## F7HfNa3(0 1 0) slab [Cm]
ML-r2SCAN results
surface energy: 0.43 J/m²